Values estimated by a neural network for possibly hypothetical materials

[ML-r2SCAN] orthorhombic LiMgP6Zr4 (Pmmm, No. 47): ΔHf = -1.3 eV atom⁻¹
[ML-r2SCAN, quasi-harmonic to first order] orthorhombic MnO4Sn (Cmmm, No. 65): r²SCAN orientation-averaged coefficient of linear thermal expansion at room temperature = 5 ×10⁻⁶ K⁻¹
[ML-r2SCAN with HSE06's shift] melt-quenched amorphous niobium hafnium yttrium tantalum oxide (Hf/(Nb+Hf+Y+Ta) = 0.26, Y/(Nb+Hf+Y+Ta) = 0.24, Ta/(Nb+Hf+Y+Ta) = 0.09) (remark: a learned potential made the glass; this method failed a lab check): estimated optical band gap Eg from the Tauc plot = 4.4 eV
[ML-r2SCAN+rVV10 with HSE06 band edges] R-3m strontium nitride iodide (10-14) contacted by Fm-3m nickel disilicide (110) (remark: this method failed a lab check): Schottky barrier Φn = 1.7 eV
[ML-r2SCAN+rVV10] bilayer SrI2O4 (remark: this method failed a lab check): reversible work of separation per unit interface area = 0.46 J/m²
[ML-r2SCAN] cobalt disilicide/β-Ga2O3 (-201) interface: interfacial energy = -0.1 J/m²
[ML-r2SCAN+rVV10] tetragonal Au3PdPr3Sn4Sr(001) (P4/mmm, No. 123): WF = 2.2 eV
[ML-r2SCAN] tetragonal Bi2S4Sr (P4/m, No. 83): average electron effective mass = 0.4 m_e
[ML-r2SCAN] FeRh2Se4 (C2/m), (20-1) surface: WF = 5.0 eV
[ML-r2SCAN] tetragonal Ca2P5Rh6 (I4/mmm, No. 139): bulk resistivity at room temperature = 38 uOhm cm
[ML-r2SCAN] rhombohedral Mn3O8Ti (R-3m, No. 166): valence-band hole effective mass = 4 m_e
[ML-r2SCAN] tetragonal NaNd5Te8 (I-4, No. 82): r2SCAN-calculated ε_inf = 10
[ML-r2SCAN+U] triclinic C17H13N3O2S (P-1, No. 2): valence-band hole effective mass = 9 m_e
[ML-r2SCAN+rVV10] monoclinic Ge2Rb6Se9Si (C2/m, No. 12): isotropic average of the lattice thermal conductivity tensor at room temperature without isotopic disorder (phonon Boltzmann equation, r2SCAN meta-GGA) = 0.4 W/(m K)
[ML-r2SCAN] tetragonal LiP2Se2Y3 (P-4m2, No. 115), neutral yttrium vacancy, Y-rich regime: energy of formation = 7.0 eV
[ML-r2SCANh] Li3Mg2ZnAs3 (Imm2): static dielectric constant κ = 15
[ML-r2SCAN with HSE06 band edges] orthorhombic GeO2 (Pbcn, No. 60), chlorine replacing oxygen (remark: further charges may be stable): (+1/0) CTL above the VBM = 4.0 eV
[ML-r2SCAN+U] rhombohedral Cu2MnO6Pd (R-3, No. 148): modulus of rigidity = 96 GPa
[ML-r2SCAN with HSE06's shift] a-Zr-Ga-Sb (30 at.% Ga and 9 at.% Sb, balance Zr) (remark: a learned potential made the glass; this method failed a lab check): estimated optical band gap Eg from the Tauc plot = 2.6 eV
[ML-HSE06, on the structure from r2SCAN+U] Na2FeO4 (P21/c): electronic part of the relative permittivity (εel) = 3.0
[an ML model of the study of adsorption in HSE06 (starting from r2SCAN's structures)] orthorhombic B5Ho2Rh3(101) (Ibam, No. 72): H adsorption energy (HSE06) = -0.8 eV
[ML-r2SCAN+U] monoclinic FeO5SrV (C2/c, No. 15): modulus of rigidity = 38 GPa
[ML-HSE06] triclinic Cu2O7Ta2 (P-1, No. 2): estimated energy band gap = 3.6 eV
[ML-r2SCAN] crystalline Hf3VMg4/a-ZrO2 (remark: a learned potential made the glass): unrelaxed Wad = 3.3 J/m²
[ML-r2SCAN] rhombohedral Cr3Ga6Mo2Sn9 (R3m, No. 160): Drude plasma frequency = 2.2 eV
[ML-DD-RSH-CAM] trigonal AlAsO4 (P3_121, No. 152), selenium replacing arsenic (remark: further charges may be stable): (+1/0) CTL above the VBM = 6.2 eV
[ML-r2SCAN+rVV10] melt-quenched amorphous tin silicon tantalum oxide (Sn0.8Si0.12Ta0.08O2.04) (remark: a learned potential made the glass): mass density (ρ) = 6.2 g cm⁻³
[ML-r2SCAN] Zr3Au/silicon (111) interface, with In segregation: interfacial energy = -0.2 J/m²
[ML-r2SCAN+U] trigonal Ag2Co2F12GaNi (P-31c, No. 163): modulus of rigidity = 17 GPa
[an ML model of the study of adsorption in HSE06 (starting from r2SCAN+rVV10's structures)] rhombohedral CoGeTa6(0001) (R-3m, No. 166): S adsorption energy (HSE06) = -3.3 eV
[ML-r2SCAN+rVV10 with HSE06 band edges] rhombohedral Bi3LaMg3 (R-3, No. 148), interstitial hydrogen (remark: further charges may be stable): (0/−1) CTL above the VBM = 0.2 eV
[ML-r2SCAN] orthorhombic B2CaN4Sr2 (Aea2, No. 41): average electron effective mass = 0.5 m_e